Values estimated by a neural network for known or invented materials (not simulated directly).

Compound & Method & Remark & Formation energy per atom (ΔE$_f$) [eV atom⁻¹] \\
\hline
amorphous Si85Ta15 oxynitride with 12% N & ML-r2SCAN meta-GGA & a learned potential made the glass & -2.63 \\
non-crystalline germanium-arsenic-tellurium (20 at.% Ge, 39 at.% As and 41 at.% Te) & ML-r2SCAN+D3 & a learned potential made the glass & 0.10 \\
non-crystalline Ta-Si-O (cation ratio Ta:Si = 70:30) & ML-r2SCAN meta-GGA & a learned potential made the glass & -2.91 \\
Mg-Si-O-N glass (cation ratio Mg:Si = 66:34, N/(N+O) = 0.12) & ML-r2SCAN meta-GGA & a learned potential made the glass & -2.67 \\
non-crystalline gallium-germanium-tellurium-selenium (8 at.% Ga, 50 at.% Ge, 10 at.% Te and 32 at.% Se) & ML-r2SCAN+D3 & a learned potential made the glass & -0.10 \\
non-crystalline Si-Y-Ti-O (cation ratio Si:Y:Ti = 64:28:8) & ML-r2SCAN meta-GGA & a learned potential made the glass & -3.17 \\
non-crystalline Y-Si-Ti-O (cation ratio Y:Si:Ti = 73:20:7) & ML-r2SCAN meta-GGA & a learned potential made the glass & -3.47 \\
non-crystalline Al$_{30.4}$Si$_{8.1}$Sc$_2$O$_{48.8}$N$_{10.7}$ & ML-r2SCAN meta-GGA & a learned potential made the glass & -2.73 \\
non-crystalline germanium-arsenic-tellurium (15 at.% Ge, 14 at.% As and 71 at.% Te) & ML-r2SCAN+D3 & a learned potential made the glass & 0.10 \\
melt-quenched amorphous Ti-doped SiO$_{2}$ (4 cation % Ti) & ML-r2SCAN meta-GGA & a learned potential made the glass & -2.92 \\
non-crystalline Al-Si-Sr-O (cation ratio Al:Si:Sr = 39:36:25) & ML-r2SCAN meta-GGA & a learned potential made the glass & -3.14 \\
non-crystalline Si-Sc-O (cation ratio Si:Sc = 68:32) & ML-r2SCAN meta-GGA & a learned potential made the glass & -3.12 \\
non-crystalline Si-Ta-Y-O (cation ratio Si:Ta:Y = 65:29:6) & ML-r2SCAN meta-GGA & a learned potential made the glass & -2.97 \\
amorphous Ge40Ga3Si57 & ML-r2SCAN+D3 & a learned potential made the glass & -0.38 \\
non-crystalline Si$_{26.1}$Y$_{10.2}$O$_{56.1}$N$_{7.6}$ & ML-r2SCAN meta-GGA & a learned potential made the glass & -2.90 \\
non-crystalline Y/Al-doped SiO$_2$ (20 cation % Y and 4 cation % Al) & ML-r2SCAN meta-GGA & a learned potential made the glass & -3.08 \\
non-crystalline Al-Mg-Ta-Si-O (cation ratio Al:Mg:Ta:Si = 50:24:19:7) & ML-r2SCAN meta-GGA & a learned potential made the glass & -3.04 \\
amorphous Al73As18Ti9 oxide & ML-r2SCAN meta-GGA & a learned potential made the glass & -2.91 \\
non-crystalline Si-La-Al-O (cation ratio Si:La:Al = 46:38:16) & ML-r2SCAN meta-GGA & a learned potential made the glass & -3.30 \\
non-crystalline arsenic-tellurium (26 at.% As and 74 at.% Te) & ML-r2SCAN+D3 & a learned potential made the glass & 0.12 \\
amorphous Si88La12 oxynitride with 15% N & ML-r2SCAN meta-GGA & a learned potential made the glass & -2.67 \\
non-crystalline gallium-silicon-selenium (7 at.% Ga, 18 at.% Si and 75 at.% Se) & ML-r2SCAN+D3 & a learned potential made the glass & -0.28 \\
non-crystalline germanium-antimony-tellurium-sulfur (27 at.% Ge, 9 at.% Sb, 5 at.% Te and 59 at.% S) & ML-r2SCAN+D3 & a learned potential made the glass & -0.24 \\
amorphous Ge17Se75Te8 & ML-r2SCAN+D3 & a learned potential made the glass & -0.05 \\
non-crystalline Si$_{29.6}$Sc$_{7.9}$O$_{45.7}$N$_{16.9}$ & ML-r2SCAN meta-GGA & a learned potential made the glass & -2.48 \\
non-crystalline La-Mg-Sr-O (cation ratio La:Mg:Sr = 49:39:12) & ML-r2SCAN meta-GGA & a learned potential made the glass & -3.09 \\
non-crystalline germanium-silicon-antimony-selenium (41 at.% Ge, 11 at.% Si, 15 at.% Sb and 33 at.% Se) & ML-r2SCAN+D3 & a learned potential made the glass & -0.05 \\
amorphous Sr74Si26 oxynitride with 25% N & ML-r2SCAN meta-GGA & a learned potential made the glass & -2.46 \\
non-crystalline Al$_{20.6}$Si$_{16.9}$O$_{58.1}$N$_{4.4}$ & ML-r2SCAN meta-GGA & a learned potential made the glass & -2.86 \\
amorphous Al54As46 oxide & ML-r2SCAN meta-GGA & a learned potential made the glass & -2.58 \\
non-crystalline silicon-arsenic-tellurium-selenium (10 at.% Si, 19 at.% As, 61 at.% Te and 10 at.% Se) & ML-r2SCAN+D3 & a learned potential made the glass & 0.04 \\
amorphous Ge45As12Se43 & ML-r2SCAN+D3 & a learned potential made the glass & -0.07 \\